| crystal | symmetry | case | functional | remark | result |
|---|---|---|---|---|---|
| CdSm$_{5}$(PO$_{4}$)$_{6}$ | P1 | - | ML-r2SCAN+U | - | bulk modulus 103 GPa |
| largely disordered WRu on an amorphous ZrO$_{2}$ substrate, with 2 O/nm² at the interface | - | - | ML-r2SCAN | a learned potential made the glass | unrelaxed work of separation 3.13 J/m² |
| CoIn$_{2}$ on GaN(10$\bar{1}$0) | - | - | ML-r2SCAN | - | interface energy 1.41 J/m² |
| Ru with H in solid solution (550 K) | - | - | ML-r2SCAN | - | free energy of segregation to grain boundaries -0.51 eV |
| In$_{0.4375}$Ga$_{0.5625}$As$_{0.9375}$Sb$_{0.0625}$/InSb$_{0.0625}$As$_{0.9375}$ heterostructure, pseudomorphic on InP(001) | - | - | ML-HSE06 with spin–orbit coupling | this method failed a lab check | electron barrier from the first layer into the second -0.18 eV |
| tribarium tungstate | I4/m | - | ML-r2SCAN+U | - | mean electron mass 0.97 m_e |
| CaMn$_{3}$(P$_{2}$O$_{7}$)$_{2}$ | P2$_{1}$/c | - | ML-r2SCAN+U and HSE06 | - | electronic permittivity 2.79 |
| cubic ScAs(100)/orthorhombic LaYO$_{3}$(110) | - | - | ML-r2SCAN+rVV10 | this method failed a lab check | work of separation 1.14 J/m² |
| ZnO/In$_{0.25}$Al$_{0.625}$Ga$_{0.125}$N heterostructure, pseudomorphic on ZnO(10$\bar{1}$0) | - | - | ML-HSE06 with spin–orbit coupling | this method failed a lab check | electron barrier from the first layer into the second 0.33 eV |
| double-layer SnBr$_{4}$O$_{12}$ | - | - | ML-r2SCAN+rVV10 | this method failed a lab check | work of separation 0.456 J/m² |
| InAs0.3125P0.6875/GaAs0.625P0.375 on GaAs(001) | - | - | ML-HSE06 with spin–orbit coupling | this method failed a lab check | electron barrier from the first layer into the second 0.49 eV |
| Rb3Ca3Ag6Pt2Au4 | P-3m1 | - | ML-r2SCAN | - | plasma frequency 3.45 eV |
| RbLuMgSe$_{3}$ | Cmcm | - | ML-r2SCANh | without LO-TO splitting | top optical phonon 329 cm-1 |
| OGa$_{2}$Se$_{4}$ | R$\bar{3}$m | - | ML-r2SCAN+rVV10 | - | energy of formation -0.72 eV/atom |
| Si$_{2}$Ir$_{2}$O$_{7}$ | C2/m | (001) surface, from the bulk band edges | ML-HSE06 | - | ionization energy 7.09 eV |
| Ce$_{5}$Ge$_{3}$C | Pm | (010) surface | ML-r2SCAN | - | work function 3.09 eV |
| Zn$_{7}$(HPO$_{4}$)$_{4}$(PO$_{4}$)$_{2}$ | P$\bar{1}$ | - | ML-r2SCAN+U | - | hole mass 7.8 m_e |
| HfNi$_{2}$Si$_{2}$ on ZnS(110) | - | - | ML-r2SCAN | - | interface energy 0.91 J/m² |
| Co$_{3}$Ru on an amorphous SiO$_{2}$ substrate | - | - | ML-r2SCAN | a learned potential made the glass; this method failed a lab check | effective work function 4.28 eV |
| Zr | P63/mmc | dilute Mo solute | ML-r2SCAN | - | heat of solution from its element 1.24 eV |
| Nd$_{3}$Ba$_{2}$EuBiSb$_{2}$ | Amm2 | - | ML-r2SCAN+rVV10 | 4f levels left out | predicted band gap 0.00 eV |
| magnesium bromide chloride | P2$_{1}$/m | - | ML-r2SCAN+rVV10 | - | hole mass 1.80 m_e |
| β-In$_{0.5}$Al$_{1.5}$O$_{3}$/β-Ga$_{1.5}$Al$_{0.5}$O$_{3}$ heterostructure, pseudomorphic on β-AlGaO$_{3}$(010) | - | - | an ML model of a dielectric-dependent hybrid with spin–orbit coupling | this method failed a lab check | hole barrier from the first layer into the second -0.28 eV |
| Ca$_{3}$Si$_{6}$SnIr$_{6}$Rh$_{31}$ | P$\bar{6}$m2 | - | ML-r2SCAN | - | mean linear thermal expansion at 300 K 8.4 ppm/K |
| Rb$_{5}$Zr$_{2}$F$_{13}$ | C2/m | (10$\bar{1}$) surface, from the bulk band edges | ML-HSE06 | - | ionization energy 8.60 eV |
| MgCo$_{2}$(AsO$_{4}$)$_{2}$ | P$\bar{1}$ | - | ML-r2SCAN+U | without LO-TO splitting | top optical phonon 887 cm-1 |
| W$_{2}$Al | P4$_{2}$/mnm | (001) surface | ML-BEEF-vdW, on RPBE's structures | - | adsorption energy of H by BEEF-vdW -0.64 eV |
| Sb(0001) bonded to SrF$_{2}$(110) (fluorite structure) | - | - | ML-r2SCAN+rVV10 with HSE06 band edges | - | electron barrier 5.05 eV |
| amorphous arsenic-selenium-sulfur (28 at.% As, 60 at.% Se and 12 at.% S) | - | - | ML-r2SCAN+D3 | a learned potential made the glass | formation energy 0.01 eV/atom |
| amorphous B0.6La0.4O0.91N0.39 on GaN | - | - | ML-r2SCAN with hybrid band edges | a learned potential made the glass; this method failed a lab check | electron barrier 2.26 eV |
| Na$_{3}$KF$_{4}$ | Cmmm | - | ML-r2SCAN | - | hole mass 5.9 m_e |
| La$_{2}$InSn$_{8}$Ru$_{7}$Rh | Immm | - | ML-r2SCAN | - | energy of formation -0.36 eV/atom |